{"compound": "Ca4Cu3SiAgP12", "space_group": "P-1", "system": "phosphorus self-interstitial", "method": "ML-HSE06", "remark": "further charges may be stable", "ε(0/−1) − E_v [eV]": 0.8}
{"compound": "Al3Sc(111) on TiO2(101) (anatase structure)", "method": "ML-r2SCAN+rVV10", "remark": "this method failed a lab check", "W_sep [J m⁻²]": 1.2}